Machine-learning estimates, not calculations

Pm-3m ScPd3(110) on Pm-3m YB6(110) by ML-estimated r²SCAN+rVV10 => work of separation (WoS) 4.47 J m-2
YNiSb(110)/SrS(100) stack by ML-estimated r²SCAN+rVV10 => work of separation (WoS) 0.85 J m-2
triclinic HfZrO4(101) [baddeleyite (-101)]/CaMg2N2(10-11) stack by ML-estimated r²SCAN+rVV10 => work of separation (WoS) 1.72 J m-2
Ag(110)/Fe3Al2Si4(021) stack by ML-estimated r²SCAN+rVV10 => work of separation (WoS) 2.11 J m-2